| Formula | Symmetry | Functional | Highest LO frequency of the IR-active modes [1/cm] |
|---|---|---|---|
| monoclinic TlInP₂S₇ | C2 | ML-r²SCAN and r²SCAN+rVV10 | 614 |
| Nd2ZnCoO6 | R-3 | ML-r²SCAN+U and HSE06 | 673 |
| monoclinic LaTa₃O₉ | C2/m | ML-r²SCAN and PBEsol | 913 |
| rhombohedral CuPdO₂ | R3̄m | ML-r²SCAN+U | 659 |
| ZnCuTeWO8 | P-1 | ML-PBEsol+U | 845 |
| cubic SrEuMgWO₆ | F4̄3m | ML-r²SCAN | 791 |
| tetragonal Nd₂Hf₂O₅S₂ | I4/mmm | ML-r²SCAN | 904 |
| tetragonal Ba₅Y₈Mn₄O₂₁ | I4/m | ML-r²SCAN+U and HSE06 | 617 |
| rhombohedral La₂ZnNiO₆ | R3̄ | ML-r²SCAN+U and HSE06 | 664 |
| orthorhombic CsTbCdSe₃ | Cmcm | ML-r²SCAN+rVV10 and r²SCAN | 215 |
| Y3MnO7 | C2221 | ML-r²SCAN+U and HSE06 | 748 |
| monoclinic Ag₂CdGeS₄ | Cc | ML-r²SCAN | 408 |
| La2ZrO5 | I4/m | ML-r²SCAN and PBEsol+U | 664 |
| monoclinic barium bromate | Cc | ML-r²SCAN | 879 |
| rhombohedral Ag₃NbTe₄ | R3m | ML-r²SCAN+rVV10 and r²SCAN | 242 |
| SrLaKTe2Se | Cmcm | ML-r²SCAN+rVV10 and r²SCAN | 193 |